Learned estimates of DFT results for real and hypothetical materials:

ML-r²SCAN+rVV10 shifted to the HSE06 gap predicts that C28H26I2O4Rh (C2) has a refractive index at 589 nm of 2.00.
ML-r²SCAN+rVV10 with HSE06 band edges predicts that Fd-3m C(100) on Fm-3m Cs2TeCl6(110) has a conduction band offset ΔEc (positive if lower in Cs₂TeCl₆) of 2.65 eV.